Surrogate-model predictions

Compound, System, Functional, "Pairing energy ((As(C)-F(i))^{2+} formed from As(C)^{1+} + F(i)^{1+}, isolated defects minus complex) [eV]"
4H-carborundum, As–F complex (As(C)–F(i)), estimated hybrid DFT (HSE06), -0.36